formula  symmetry  system  functional  result
Mg14RhCrO16  P4_32_12  -  ML-r2SCAN+U  electron effective mass along the c axis 9 m_0
Na7CuMo4O16  P2/m  -  ML-r2SCAN  estimated band gap volume deformation potential 0.9 eV
Ba3GaSn2  Pnnm  -  ML-r2SCAN  longitudinal elastic wave velocity (vl) 3.1 km s⁻¹
Mn2Cu4AgSn  R-3m  -  ML-r2SCAN  ħω_p,min 5.5 eV
Ir4AlB3  Pmmm  -  ML-r2SCAN  plasmonic FOM (−Re ε/Im ε) at 633 nm 0.0
Fe2Zn2In  Cmcm  -  ML-r2SCAN  lowest plasmon excitation energy 14 eV
FeGa2Si  I-4  -  ML-r2SCAN  absolute spin polarisation at the Fermi level 1 %
ZrRu4Zn2Ge  P4/mmm  -  ML-r2SCAN  absorptive part of the interband relative permittivity at 0.75 eV 47
C20H15Br3O  P-1  -  ML-r2SCAN+SOC  spin-orbit-induced spin splitting in the valence band 0.0 meV
LaBi3Te6  P2_1/m  -  ML-r2SCAN+rVV10  elastic constant C13 25 GPa
CaScAl2  P4/mmm  -  ML-r2SCAN  ħω_p,min 3.8 eV
CaAgTaS4  Cmcm  -  ML-r2SCAN+rVV10 shifted to the HSE06 gap  photon energy at which the direct absorption coefficient reaches 10 μm⁻¹ 3.3 eV
BaAu2Sc2  I4/mmm  -  ML-r2SCAN  elastic constant C66 25 GPa
RaAc2MgO5  I4/mcm  -  ML-r2SCAN+SOC  conduction-band spin splitting 0 meV
Ba3P2  I-42d  (001) surface  ML-r2SCAN+rVV10  estimated band gap energy at the crystal face 0.7 eV
MgPtO2  Fd-3m  -  ML-r2SCAN  magnetic moment 0.00 μB/atom
C17H10F4Se2  P-1  -  ML-r2SCAN+rVV10 shifted to the HSE06 gap  static index of refraction (electronic only) 1.9
ZrOs3B4  Cmcm  -  ML-r2SCAN  ρ0λ product 23 ×10⁻¹⁶ Ω m²
RaAlGeH  Pna2_1  -  ML-r2SCAN  Debye temperature 280 K
La3In2Al2  C2/m  -  ML-r2SCAN  absorptive part of the interband relative permittivity at 0.75 eV 35
La2CuAg3  P4mm  -  ML-r2SCAN  crystal density 7.8 g/cm^3
Pb2(BO3)I  P321  -  ML-r2SCAN shifted to the HSE06 gap  refractive index perpendicular to the c axis at 589 nm 2.2
Ca3Ag4MnS8  C2/m  -  ML-r2SCAN  universal anisotropy factor AU 0.7
Co3Sn2  R-3m  -  ML-r2SCAN  ratio of bulk to shear moduli (K/G) 1.9
Li2Ge5Si4O14  P-1  -  ML-HSE06  estimated smallest direct gap 4.1 eV
SnSbBSe4  P21  -  ML-r2SCAN+rVV10 and r2SCAN  elastic constant C11 44 GPa
Cu2Si5Ag5Au3  P-3m1  -  ML-r2SCAN  unscreened plasma energy (minimum over polarisation directions) 4.1 eV
ReLa2  P6_3/mmc  -  ML-r2SCAN  volume-normalized absorption cross section of a small nanosphere in water (700–1350 nm) 4.2 μm²/μm³
Ca6InAs  Amm2  -  ML-r2SCAN  cohesive energy 2.7 eV atom⁻¹
HoV  Pm-3m  -  ML-r2SCAN  absorptive part of the interband relative permittivity at 0.75 eV 24
Y3Al3Ag2Pd3Au4  P-62m  -  ML-r2SCAN  E_coh with spin-orbit coupling 4.4 eV atom⁻¹
Zn0.25Cd0.5Mg0.25Te/Zn0.375Hg0.625Te (substrate: CdSe0.8125Te0.1875(001))  -  -  ML-HSE06+SOC  estimated energy gap of Zn0.25Cd0.5Mg0.25Te 1.8 eV